Machine-learning estimates.

With an ML model of the study of adsorption in HSE06 (starting from r2SCAN's structures), we obtain for B2CaO6Pb (14-50) (#148) an adsorption energy of F by HSE06 of 1.4 eV.
With ML-RPBE, we obtain for Al4PdTi3 (102) (#123) an adsorption energy of CH3 by RPBE of 0.1 eV.
Calculations on AlC2V2W (10-10) (#187) with an ML model of the study of adsorption in HSE06+D4 (starting from r2SCAN's structures) yield an adsorption energy of H by HSE06+D4 of -0.7 eV.
Calculations on Ni7PrPt15Y2Zn14 (10-1) (#10) with ML-RPBE yield an adsorption energy of N by RPBE of 0.1 eV.